* Mg3Al2N4 in C2/c, interstitial Ru: an ML model of the study of a defect (r²SCAN, against HSE06's band edges) (remark: further charges may be stable) formation energy of the defect with the Fermi level at mid-gap, under growth conditions that favour it 5.43 eV